| Crystal | Space group | System | Functional | Remark | Result |
|---|---|---|---|---|---|
| a-Te65Si21In14 | - | - | ML-r²SCAN+rVV10 | a learned potential made the glass | mass density 4.9 g/cm³ |
| Ba0.5Pb0.5TiO3/La0.5Y0.5ScO3 heterostructure, strained to KTa0.25Sb0.75O3 (001) | - | - | an ML model of a dielectric-dependent hybrid+SOC | this method failed a lab check | ΔEv (first layer relative to the second layer) 0.8 eV |
| a-Ta2O5-SiO2-Al2O3 (40.9 mol% Ta2O5 and 5.1 mol% Al2O3, balance SiO2) | - | - | ML-r2SCAN | a learned potential made the glass | estimated band gap including tail states 3.8 eV |
| CdSiAsP | I212121, No. 24 | phosphorus vacancy | ML-DD-RSH-CAM | further charges may be stable | ε(+/0) − Ev 0.6 eV |
| (211)-oriented MgInMoF6 surface | Imma, No. 74 | from the bulk band edges | ML-HSE06 | - | IP 6.1 eV |
| C16H17NO2S | P21, No. 4 | - | ML-HSE06 | - | estimated band gap 4.4 eV |
| La3SnO6 | R3, No. 146 | - | ML-r2SCAN | - | hole effective mass mp* 6 mₑ |
| a-Se46Ta29Te25 | - | - | ML-r²SCAN with HSE06's shift | a learned potential made the glass; this method failed a lab check | estimated Tauc gap 1.6 eV |
| Gd3Ti2GeO9 | Cm, No. 8 | - | ML-r²SCAN+rVV10 | - | bulk elastic modulus 145 GPa |
| Cs3ScV2O8 | P-3m1, No. 164 | - | ML-r2SCAN | without LO-TO splitting | maximum zone-center phonon frequency (no LO-TO splitting) 946 cm⁻¹ |
| a-Ta2O5-TiO2-B2O3-Sc2O3 (34.6 mol% Ta2O5, 11.5 mol% B2O3 and 7.7 mol% Sc2O3, balance TiO2) | - | - | ML-r²SCAN+rVV10 | a learned potential made the glass | mass density 5.8 g/cm³ |
| Ca5VZnP7 | P41, No. 76 | - | ML-r2SCAN | without LO-TO splitting | maximum zone-center phonon frequency (no LO-TO splitting) 432 cm⁻¹ |
| dizirconium carbide (Zr2C) | P42/mnm, No. 136 | (110) face | ML-r2SCAN | - | γ_surf 2.1 J m-2 |
| NaP | P212121 | S on P's site | ML-HSE06 | further charges may be stable | ε(0/-) − Ev 1.0 eV |
| Co2Si/AlGaN2(0001) stack | - | - | ML-r²SCAN with HSE06 band edges | this method failed a lab check | n-type barrier height 1.8 eV |
| Li3BiMnO6 | C2, No. 5 | - | ML-r²SCAN+U | - | hole effective mass mp* 7 mₑ |